Q: What does ML-r2SCAN meta-GGA give for ordered BaSe₀.₂₅S₀.₇₅ in C2/c, no. 15?
A: The vibrational free energy (298 K) is -47 meV/atom.

Q: What does ML-r2SCAN+rVV10 give for Co₂Ge₃S₈ in P4̄, no. 81 (temp. 300 K)?
A: The median free path (heat carriers) is 86 nm.